Compound	Theory	Remark	Separation energy per unit area [J/m²]
InSe (2L)	ML-r2SCAN+rVV10	this method failed a lab check	0.240
Mg$_2$Al$_2$Te$_5$ (2L)	ML-r2SCAN+rVV10	this method failed a lab check	0.227
ScPSe$_4$ (2L)	ML-r2SCAN+rVV10	this method failed a lab check	0.249
NaTaBr$_6$ (2L)	ML-r2SCAN+rVV10	this method failed a lab check	0.223
Y$_2$GeI$_2$ (2L)	ML-r2SCAN+rVV10	this method failed a lab check	0.218
bilayer PbP2Se4	ML-r2SCAN+rVV10	this method failed a lab check	0.268
TaSe$_3$ (2L)	ML-r2SCAN+rVV10	this method failed a lab check	0.381
NbMn$_2$Te$_3$ (2L)	ML-r2SCAN+rVV10	this method failed a lab check	0.329
CuInP$_2$Se$_6$ (2L)	ML-r2SCAN+rVV10	this method failed a lab check	0.277
NiCoTe$_4$ (2L)	ML-r2SCAN+rVV10	this method failed a lab check	0.712
GaI$_2$ (2L)	ML-r2SCAN+rVV10	this method failed a lab check	0.178